Provenance: each value below was estimated by a machine-learned model emulating the named method, and none was calculated or measured. Some random noise has been added.

As for Ni(001) on Mg-ended cubic perovskite-type KMgF3(001) with 11.5 C atoms per square nanometre where the two meet (remark: not checked against measurements), the film-substrate work of separation (including relaxation, with the impurity remaining on the surface where it is more stable) with ML-predicted r2SCAN comes out at 0.3 J/m2.
The ML-predicted r2SCAN value of the impurity-modified work of separation for the Pt(001)/corundum-type In2O3(0001) stack with an amount of H equivalent to 1/3 ML between the layers (remark: not checked against measurements) is about 0.73 J/m2.
Based on ML-predicted r2SCAN, the relaxed separation energy per unit area for the NiAl(110)/TiB(101) (FeB structure) interface after the addition of 11.5 atoms of N per square nanometre (remark: not checked against measurements) is estimated at 2.14 J/m².
With ML-predicted r2SCAN, the relaxed film-substrate work of separation for Ba(110) on TaN-ended Ta2N(10-11) (ε-Fe2N structure) with Cl at a dose of 7.8e14 cm^-2 trapped beneath the film (remark: not checked against measurements) is 0.6 J/m2.
With ML-predicted r2SCAN+rVV10, the relaxed work of separation (impurity left on the energetically preferred surface) for Pd(001) on BaO-ended BaTiO3(001) (cubic perovskite structure) with S at 0.30 monolayer coverage trapped beneath the film (remark: this method failed a lab check: a work of adhesion's change between two substrates) is 0.8 J/m².
If you need the work of adhesion (energy per area to part the interface into relaxed surfaces, leaving the impurity where the energy is lower) for TiN(001) deposited over 6.2 atoms/nm² of C on Ti-ended Ti3SiC2(0001) (312 MAX structure) (remark: this method has passed no lab check, and failed one on pairs that react), ML-predicted r2SCAN+rVV10 gives about 2.2 J/m2.
Our ML-predicted r2SCAN+rVV10 estimate of the relaxed adhesion energy (work per area to split the interface, minimized over which surface keeps the impurity) for an interface holding 9.3e14 atoms/cm² of C between Cu(111) and K2NiF4-type Sr2TiO4(001) (remark: this method failed a lab check: a work of adhesion's change between two substrates) is 1.2 J/m².
The entry for the Sb(0001)/Nb-ended aluminium diboride-type NbB2(0001) stack with 4.6 atoms/nm² of F between the layers (remark: not checked against measurements) records the ML-predicted r2SCAN relaxed work of separation as about 0.6 J/m².
The ML-predicted r2SCAN functional places the work of separation for Ta(110) bonded to B-type pentoxide-type Ta2O5(100) with 1.4e15 Zr atoms per square centimetre in between (remark: not checked against measurements) at 2.4 J/m².
The predicted relaxed separation energy per unit area for rutile-type TiO2(110) covered first with 0.83 ML of N and then with Sb(0001) (remark: this method failed a lab check: a work of adhesion's change between two substrates), using ML-predicted r2SCAN+rVV10, is about 0.3 J/m².
We report the ML-predicted r2SCAN+rVV10 relaxed separation work for the interface between CuPd(110) and monoclinic tungsten trioxide-type WO3(010) containing S at 11.7 atoms per nm² (remark: this method failed a lab check: a work of adhesion's change between two substrates) as 0.4 J/m².
Evaluating the work of separation (relaxed, with the impurity staying on whichever surface gives the lower energy) for Pd(111) on rock salt-type NbN(001) with H impurities at 4.1e14 cm⁻² between them (remark: this method has passed no lab check, and failed one on pairs that react) with ML-predicted r2SCAN+rVV10 gives 2.4 J/m².
Property: relaxed adhesion energy (work per area to split the interface, minimized over which surface keeps the impurity); system: the Sr(001)/ZrC(001) (rock salt structure) interface after the addition of 13.9 O atoms per square nanometre (remark: not checked against measurements); ML-predicted r2SCAN value: 1.4 J/m2.
The ML-predicted r2SCAN+rVV10 functional places the relaxed work of separation for TiAl(101) bonded to HfO2(210) (polar orthorhombic hafnia structure) with S at a dose of 9.6e14 cm^-2 in between (remark: this method failed a lab check: a work of adhesion's change between two substrates) at 1.1 J/m².
The table lists the ML-predicted r2SCAN separation energy per unit area (after relaxation, impurity kept on the side that minimizes the energy) for Sn(100) in contact with Nb-ended Nb2AlC(0001) (211 MAX structure) across an interface containing 5.0e14 Si atoms per square centimetre (remark: not checked against measurements) as about 1.7 J/m².
In the case of Ti(0001) on YF3(001) (β-YF3 structure) with 10.3 atoms/nm² of H trapped beneath the film (remark: not checked against measurements), the film-substrate work of separation (including relaxation, with the impurity remaining on the surface where it is more stable) from ML-predicted r2SCAN is 1.2 J/m².
When HfC(110) (rock salt structure) covered first with N at a dose of 4.4e14 cm^-2 and then with Al(001) (remark: this method has passed no lab check, and failed one on pairs that react) is treated with ML-predicted r2SCAN+rVV10, the relaxed work of separation (cost per unit area of detaching the film, with the impurity on the more favourable face) is about 3.1 J/m2.
In the ML-predicted r2SCAN+rVV10 description of the In(101)/ScPO4(100) (zircon structure) stack with C at 7.9 atoms per nm² between the layers (remark: this method failed a lab check: a work of adhesion's change between two substrates), the relaxed separation work is 0.3 J/m2.
